Estimates, from a fitted model

Columns: ML-estimated band gap [electron volts]; ML-estimated heat of formation [eV atom⁻¹]; ML-estimated polycrystalline bulk modulus [gigapascals]; ML-estimated volume per atom [Å³]; ML-estimated Debye temperature [kelvin]
MgBi2Se0.2O5.8 is 2.3 -1.49 120 12.97 366
MnRb8Se6 is 2.0 -1.24 19 37.4 142
Ce0.71La0.29O1.885 is 3.3 -3.80 170 14.15 430
Rb2Al2Tl2Te7 is 1.2 -0.63 16 36.0 131
Zn0.78Cu0.22O is 2.6 -1.55 130 11.53 392
Y5IO7 is 5.0 -3.75 120 16.18 403
Cu7.25Na0.75GeS6 is 1.6 -0.39 68 16.88 282
Eu2NbCl5O3 is 2.7 -2.70 44 20.2 241